Approximate values from a learned model for possibly hypothetical materials (not simulated directly).

With ML-r2SCAN meta-GGA, we obtain for AuPd on amorphous ZrO2 (remark: a learned potential made the glass; this method failed a lab check) an eWF of 5.0 eV. Calculations on monoclinic MnCo4Ni8 (C2/m, #12) with ML-r2SCAN meta-GGA yield an estimated VBM–CBM gap of 0.0 eV. Calculations on hexagonal Sc8GaTe4Se3 (P63/m, #176) with ML-r2SCAN+rVV10 yield an enthalpy of formation of -1.5 eV atom⁻¹. With ML-r2SCAN+rVV10, we obtain for Fm-3m Ag(100) on I4/mmm Bi2O2Se(101) (remark: this method failed a lab check) an ideal work of separation of 0.8 J/m^2. Calculations on Sc and W on each other's sites in Sc3TaGa3MoW3 (P-62m) (charge: 0) with ML-r2SCAN meta-GGA yield a formation energy of a pair of neighbouring anti-site defects of 0.8 eV. Calculations on monoclinic ZrSnIn2S6 (P21, #4) with ML-r2SCAN+rVV10 yield an estimated VBM–CBM gap of 1.1 eV. Calculations on the (111) face of monoclinic ScHf2NbN4 (P2/m, #10) with ML-r2SCAN meta-GGA yield a work function Φ of 2.3 eV. Calculations on orthorhombic Sr3Al2P4 (Pnnm, #58) with ML-r2SCAN+rVV10 yield a G of 35 GPa. With ML-r2SCAN meta-GGA, we obtain for monoclinic K3LiSb4O12 (Cc, #9) an optical dielectric constant calculated with r2SCAN of 3.3. With ML-r2SCAN+rVV10 with HSE06 band edges, we obtain for the Bi12GeO20(110)/CuGaS2(101) heterointerface a valence band lineup (Bi12GeO20 measured from CuGaS2) of -1.4 eV. With ML-r2SCAN with HSE06 band edges, we obtain for O vacancy in Ba4As6O19 (P-1) (in the growth that favours it most) (remark: further charges may be stable) an energy of defect formation with the Fermi level at the gap centre of 0.8 eV. Calculations on ReBIr2Ru2 (P3) with ML-r2SCAN meta-GGA yield an enthalpy of formation of -0.1 eV atom⁻¹. Calculations on the 3C-SiC(100)/ErGa3 interface with ML-r2SCAN with HSE06 band edges (remark: this method failed a lab check; 4f levels left out) yield a Schottky barrier height for electrons of 0.4 eV. Calculations on monolayer h-BN on Pd(111) with ML-r2SCAN+rVV10 yield an energy per unit area to separate the interface into unrelaxed slabs of 0.5 J/m^2. Calculations on the Ag0.5K0.5NbO3/NaSbO3 heterojunction, strained to La0.5Bi0.5AlO3 (001) with an ML model of a dielectric-dependent hybrid with spin–orbit coupling (remark: this method failed a lab check) yield a valence band lineup (K0.5Ag0.5NbO3 measured from NaSbO3) of 1.7 eV. With ML-r2SCAN meta-GGA, we obtain for trigonal Dy5Cr(BO3)6 (P-3, #147) a bulk modulus B of 154 GPa. Calculations on the (11-20) face of trigonal Zn6Cd2SeS7 (P3m1, #156) with ML-r2SCAN meta-GGA yield an ionisation energy of 6.1 eV. With ML-r2SCAN with HSE06 band edges, we obtain for an Y atom occupying a Cd lattice site in orthorhombic ordered Cd0.5Zn0.5S (Pna21, #33) (in the growth environment that most promotes this defect) (remark: further charges may be stable) an energy of defect formation with the Fermi level at the gap centre of 0.5 eV. With ML-RPBE, we obtain for the (111) face of cubic ZnIr7 (Fm-3m, #225) a Cl adsorption energy (RPBE) of -0.6 eV. Calculations on a-Hf6In3S87Te4 with ML-r2SCAN with HSE06's shift (remark: a learned potential made the glass; this method failed a lab check) yield an estimated E_Tauc of 1.8 eV. Calculations on Hf2Ti2C3 (R32) with ML-r2SCAN meta-GGA yield an intrinsic resistivity at 300 K of 22 micro-ohm cm. With ML-r2SCAN meta-GGA, we obtain for the (100) face of cubic Ag4(SO4)Te (P213, #198) an ionisation energy of 6.3 eV. With ML-r2SCAN+rVV10, we obtain for hexagonal Ac3AgSnSe7 (P63, #173) a G of 25 GPa. Calculations on the Ge(100)/PtTe2 interface with ML-r2SCAN meta-GGA yield an interface energy per unit area of 0.6 J/m^2.